Surrogate-model predictions

hafnium oxide (#29), F_O–Si_O pair by ML-predicted HSE → association energy (Fermi level at the conduction band minimum, energy released on pairing) 0.64 eV
baddeleyite (zirconia), As_Zr–Ti_Zr pair by ML-predicted HSE → association energy ((As_Zr–Ti_Zr)⁺² from As_Zr⁺¹ + Ti_Zr⁺¹, energy released on pairing) 0.29 eV
beta-Ga2O3 (C2/m), Ga on O's site next to Ge on Ga's site by ML-predicted HSE → association energy ((Ga_O–Ge_Ga)⁺¹ from Ga_O⁰ + Ge_Ga⁺¹, energy released on pairing) 0.61 eV
fluorite CeO2, complex of the H interstitial and a substitutional Ag impurity at the Ce site by ML-estimated HSE → association energy ((Ag_Ce–H_i)⁻² from Ag_Ce⁻³ + H_i⁺¹, energy released on pairing) 1.16 eV
beta-silicon carbide, Ga_C–Vac_C pair by surrogate HSE → association energy ((Ga_C–Vac_C)⁰ from Ga_C⁻¹ + Vac_C⁺¹, energy released on pairing) 1.74 eV
cubic indium oxide, K_In–Si_O pair by estimated HSE → association energy (Fermi level at the host's own trapped hole's level, energy released on pairing) 2.71 eV
C (Fd-3m), P on C's site next to interstitial O by ML-estimated HSE → association energy ((P_C–O_i)⁻¹ from P_C⁺¹ + O_i⁻², energy released on pairing) 3.23 eV
argutite (germanium dioxide), Sr_Ge–Cl_i pair by ML-predicted HSE → association energy (neutral defects, energy released on pairing) 4.14 eV
α-Al2O3 (R-3c), Hf on Al's site next to interstitial Cu by ML-estimated HSE → association energy ((Hf_Al–Cu_i)⁰ from Hf_Al⁻¹ + Cu_i⁺¹, energy released on pairing) 2.08 eV
wurtzite GaN (P63mc), Cl on N's site next to interstitial H by ML-predicted HSE → association energy ((Cl_N–H_i)⁺³ from Cl_N⁺² + H_i⁺¹, energy released on pairing) -0.79 eV
silicon, Ag_Si–N_i pair by ML-estimated HSE → association energy ((Ag_Si–N_i)⁻¹ from Ag_Si⁻¹ + N_i⁰, energy released on pairing) 1.47 eV
rutile titanium dioxide (#136), Ga_Ti–Fe_i pair by ML-HSE → association energy ((Ga_Ti–Fe_i)⁺¹ from Ga_Ti⁻¹ + Fe_i⁺², energy released on pairing) 0.37 eV
aluminum nitride, As_N–Fe_Al pair by ML-predicted HSE → association energy ((As_N–Fe_Al)⁺⁴ from As_N⁺³ + Fe_Al⁺¹, energy released on pairing) 0.92 eV
zinc oxide, Hf_Zn–Y_Zn pair by estimated HSE → association energy (Fermi level in the middle of the gap, energy released on pairing) -0.83 eV
CuAu-type In0.5Ga0.5As, Al_Ga–Nb_In pair, long-range-ordered alloy by estimated HSE → association energy ((Al_Ga–Nb_In)⁰ from Al_Ga⁰ + Nb_In⁰, energy released on pairing) 0.01 eV
zinc blende Si0.5Ge0.5, Vac_Si–C_i pair, long-range-ordered alloy by ML-predicted HSE → association energy ((Vac_Si–C_i)⁻² from Vac_Si⁻² + C_i⁰, energy released on pairing) 2.26 eV